Output of a DFT surrogate for possibly hypothetical materials (not first-principles results).

ML-HSE run on Sr9VPt7O4F43 [I4/mmm, #139], S dopant on a F site (remark: further charges may be stable) finished: (0/−1) defect level above the top of the valence band = 2.73 eV
ML-HSE run on NiCo3S4 [Pmn21, #31], vacancy on the S sublattice (remark: further charges may be stable) finished: (0/−1) defect level above the top of the valence band = 1.21 eV
ML-HSE run on PrOF [R-3m], Mo on Pr's site (remark: further charges may be stable; 4f levels left out) finished: (0/−1) defect level above the top of the valence band = 4.83 eV
ML-r2SCAN+rVV10 with HSE06 band edges run on CsCdBr3 [P63/mmc, #194], Li dopant on a Cd site (remark: further charges may be stable) finished: (0/−1) defect level above the top of the valence band = 1.06 eV
ML-r²SCAN run on TiO2 [P21/c], Al on Ti's site (remark: further charges may be stable) finished: (0/−1) defect level above the top of the valence band = 0.57 eV
ML-r2SCAN with HSE06 band edges run on Bi2O3 [Pccn, #56], Mg dopant on a Bi site (remark: further charges may be stable) finished: (0/−1) defect level above the top of the valence band = 0.70 eV
ML-DD-RSH-CAM run on LiAlSi2O6 [C2/c, #15], N dopant on an O site (remark: further charges may be stable) finished: (0/−1) defect level above the top of the valence band = 4.48 eV
ML-HSE run on Mg3Si6As8 [P4332, #212], Ir dopant on a Mg site (remark: further charges may be stable) finished: (0/−1) defect level above the top of the valence band = 1.34 eV